(100) CsAsCl<sub>4</sub> surface in P2<sub>1</sub> / ML-r2SCAN / E<sub>surf</sub>: 0.07 J m-2
amorphous W16Se84 / ML-r2SCAN+rVV10 (remark: a learned potential made the glass) / Young's modulus: 17.1 GPa
HfSr<sub>2</sub>O<sub>4</sub> in I4/mmm, Li substituting for Sr (Li<sub>Sr</sub>), growth conditions most conducive to defect formation / ML-r2SCAN with HSE06 band edges (remark: further charges may be stable) / defect formation energy with E<sub>F</sub> halfway between the VBM and CBM: 0.43 eV
Zn<sub>6</sub>PtSr<sub>2</sub> in P-3m1 / ML-r2SCAN / ω<sub>p</sub>: 4.67 eV
amorphous La82Zr18 / ML-r2SCAN (remark: a learned potential made the glass) / formation energy: 0.08 eV/atom
copper magnesium tin selenide (Cu<sub>2</sub>MgSnSe<sub>4</sub>) in I-4, In substituting for Sn (In<sub>Sn</sub>) / ML-r2SCAN with HSE06 band edges (remark: further charges may be stable) / charge-state transition level (+/0) referenced to the VBM: 0.05 eV
Re<sub>5</sub>Nd<sub>12</sub>C<sub>15</sub> in P-62m / ML-r2SCAN (remark: 4f levels left out) / predicted band gap: 0.00 eV
CuFe<sub>3</sub>Hf<sub>2</sub> in Pmma / ML-PBEsol / electrical resistivity at 300 K: 56 uOhm cm